Surrogate-model predictions

4H-silicon carbide, W interstitial migration, q=+2
functional: ML-HSE06 hybrid DFT
migration barrier: 2.79 eV

zincblende gallium arsenide, Cr interstitial migration, q=0
functional: surrogate r2SCAN meta-GGA
migration barrier: 0.89 eV